Estimates, from a fitted model

For each compound: ML-estimated Young's modulus [gigapascals]; ML-estimated CTE [10⁻⁶/K]; ML-estimated Debye temperature [K]; ML-estimated incompressibility [gigapascals]; ML-estimated formation enthalpy [eV per atom]
NdAl0.904Ga0.226Ge0.88 = 120, 13.9, 374, 81, -0.75
Ta0.513Al0.09Fe0.37Mo0.027 = 270, 7.7, 357, 218, -0.19
Ce2GaCo2 = 78, 11.9, 223, 75, -0.42
LaPb2 = 59, 16.0, 152, 49.5, -0.62
C2RhIr2 = 260, 7.2, 344, 291, 0.10
K2GaAuS4 = 31, 26.8, 194, 24.0, -0.90
HfGaPt2 = 120, 10.9, 204, 191, -0.98
PrIn2Cu = 90, 16.1, 247, 70, -0.47
HfNbTaRhVC5 = 370, 7.5, 522, 274, -0.55
BaSm2Bi2O7 [I4/mmm] = 120, 11.7, 294, 85, -2.60
Sc6SiNiC4 = 230, 9.3, 619, 139, -0.85
CdAs3 = 56, 7.7, 207, 48.8, -0.04
Fe2CS [P6_3/mmc, #194] = 180, 11.5, 435, 135, -0.18
Lu6Co4Ge8O29 = 150, 8.4, 419, 144, -2.49
NiTiV [Im-3m, #229] = 160, 10.3, 389, 163, -0.24
hafnium pyroarsenate = 110, 1.3, 398, 75, -2.18